Properties predicted by machine learning for possibly hypothetical materials (not calculations):

ML-r2SCAN run on MoNi5Cu2 [I4/mmm] finished: resistivity times mean free path = 12.2 ×10⁻¹⁶ Ω m²
ML-r2SCAN run on tetragonal La2NiPt3P4 (lanthanum nickel platinum phosphide) [#115] finished: resistivity times mean free path = 22.3 ×10⁻¹⁶ Ω m²
ML-r2SCAN run on tetragonal Zr-Ta-Nb compound ZrTa2Nb [#123] finished: resistivity times mean free path = 5.84 ×10⁻¹⁶ Ω m²
ML-r2SCAN run on cubic GeInRhS [#216] finished: resistivity times mean free path = 17.5 ×10⁻¹⁶ Ω m²
ML-r2SCAN run on CaNiCuP2 [I-4m2] finished: resistivity times mean free path = 17.6 ×10⁻¹⁶ Ω m²
ML-r2SCAN run on tetragonal V-Zn-Ni compound VZn5Ni [#123] finished: resistivity times mean free path = 18.0 ×10⁻¹⁶ Ω m²
ML-r2SCAN run on SrIr4Si [C2/m] finished: resistivity times mean free path = 22.7 ×10⁻¹⁶ Ω m²
ML-r2SCAN run on monoclinic AlGePd4 [#12] finished: resistivity times mean free path = 10.6 ×10⁻¹⁶ Ω m²
ML-r2SCAN run on tetragonal Sr-Co-Ag compound SrCo2Ag2 [#139] finished: resistivity times mean free path = 20.7 ×10⁻¹⁶ Ω m²
ML-r2SCAN run on monoclinic Mn-Fe-Ga compound Mn4Fe2Ga3 [#12] finished: resistivity times mean free path = 19.0 ×10⁻¹⁶ Ω m²
ML-r2SCAN run on orthorhombic Mo-Sr-Zn compound MoSr2Zn [#62] finished: resistivity times mean free path = 42.9 ×10⁻¹⁶ Ω m²
ML-r2SCAN run on monoclinic Sc-Zr compound Sc2Zr [#15] finished: resistivity times mean free path = 20.8 ×10⁻¹⁶ Ω m²
ML-r2SCAN run on Nb2VFe [Fm-3m] finished: resistivity times mean free path = 8.8 ×10⁻¹⁶ Ω m²
ML-r2SCAN run on Cu2MnTe6 [C2/m] finished: resistivity times mean free path = 25.2 ×10⁻¹⁶ Ω m²
ML-r2SCAN run on cubic Sm-Mg-Mo compound Sm4MgMo [#216] finished: resistivity times mean free path = 49.1 ×10⁻¹⁶ Ω m²
ML-r2SCAN run on rhombohedral La-Ni-Mo-Ga compound LaNi4MoGa2 [#166] finished: resistivity times mean free path = 15.0 ×10⁻¹⁶ Ω m²
ML-r2SCAN+rVV10 run on monoclinic ZrSnTe4 (zirconium tin telluride) [#10] finished: resistivity times mean free path = 45.5 ×10⁻¹⁶ Ω m²
ML-r2SCAN run on cubic Cu-Ag-Au-In compound CuAgAuIn [#216] finished: resistivity times mean free path = 8.8 ×10⁻¹⁶ Ω m²
ML-r2SCAN run on tetragonal La2Hf3Fe4O9 (lanthanum hafnium iron oxide) [#87] finished: resistivity times mean free path = 69 ×10⁻¹⁶ Ω m²
ML-r2SCAN run on orthorhombic Sc2MnSi (scandium manganese silicide) [#38] finished: resistivity times mean free path = 20.8 ×10⁻¹⁶ Ω m²
ML-r2SCAN run on hexagonal ScFe4B (scandium iron boride) [#191] finished: resistivity times mean free path = 16.6 ×10⁻¹⁶ Ω m²
ML-r2SCAN run on monoclinic Ag26BaCuFe5Sn7 [#6] finished: resistivity times mean free path = 24.7 ×10⁻¹⁶ Ω m²
ML-r2SCAN run on orthorhombic Sc-Co-Ag compound Sc4Co3Ag [#25] finished: resistivity times mean free path = 26.8 ×10⁻¹⁶ Ω m²
ML-r2SCAN run on CuTe7 [Fm-3m] finished: resistivity times mean free path = 11.0 ×10⁻¹⁶ Ω m²
ML-r2SCAN run on Zr4Co2N [Pbcn] finished: resistivity times mean free path = 31.2 ×10⁻¹⁶ Ω m²
ML-r2SCAN run on rhombohedral Ba8CuMo18Pt3Sr4W6 [#166] finished: resistivity times mean free path = 36.2 ×10⁻¹⁶ Ω m²
ML-r2SCAN run on monoclinic As2CuSe3Zr6 [#12] finished: resistivity times mean free path = 27.1 ×10⁻¹⁶ Ω m²
ML-r2SCAN run on tetragonal Fe-Ir-Pt compound Fe5Ir4Pt [#123] finished: resistivity times mean free path = 15.6 ×10⁻¹⁶ Ω m²
ML-r2SCAN run on tetragonal Ti-Mn compound Ti5Mn [#123] finished: resistivity times mean free path = 13.2 ×10⁻¹⁶ Ω m²
ML-r2SCAN run on orthorhombic Co-Cu-Ni-Au compound Co2Cu2Ni5Au5 [#71] finished: resistivity times mean free path = 11.1 ×10⁻¹⁶ Ω m²
ML-r2SCAN run on orthorhombic Ti-Nb-Ru compound Ti5NbRu6 [#71] finished: resistivity times mean free path = 17.2 ×10⁻¹⁶ Ω m²
ML-r2SCAN run on hexagonal Y2Fe2C2H [#194] finished: resistivity times mean free path = 35.7 ×10⁻¹⁶ Ω m²